Task: estimate the ML-HSE06 result for Hᵢ in rhombohedral Sb₂Te₂S [R3̄m] (remark: further charges may be stable).
Answer: transition level above valence band (+1/0) 0.4 eV